Calculated results with some random noise added

Y_Al–V_Al in alpha-alumina (R-3c) was studied in approximate HSE06 (remark: Y_Al–v_Al can rearrange into a lower defect; v_Al can rearrange into a lower defect), where its binding energy for neutral pair from neutral constituents (positive means attraction) equals 1.19 eV. Within approximate HSE06, Li_Zn–W_In in IGZO (P2/m) (chemically ordered alloy) is found to have a binding energy for Li_Zn^{-1} + W_In^{+1} -> (Li_Zn–W_In)^{0} (positive means attraction) of 0.19 eV. Within approximate HSE06, F_O–Mg_Zr in monoclinic zirconia (P21/c) is found to have a binding energy for F_O^{+1} + Mg_Zr^{-2} -> (F_O–Mg_Zr)^{-1} (positive means attraction) of 0.65 eV. Within approximate HSE06, Zn_Al–H_i in 2H-aluminum nitride is found to have a (-2/0) level relative to the valence band maximum of 4.15 eV.